formula, space group, method, remark, result
(1 3 1) BaGa2Se2S2 surface, "Cccm, no. 66", ML-r2SCAN+rVV10, -, surface formation energy 0.50 J/m²
BaAg2GeS4, "I222, no. 23", ML-DFT-r2SCAN, without LO-TO splitting, highest-frequency Γ mode without LO–TO splitting 381 cm^-1
LaIr2Si2, I4/mmm, ML-DFT-r2SCAN, -, plasma frequency ω_p 4.17 eV
CaPt on an a-SiO2 substrate, -, ML-DFT-r2SCAN, a learned potential made the glass, unrelaxed work of separation 1.70 J/m²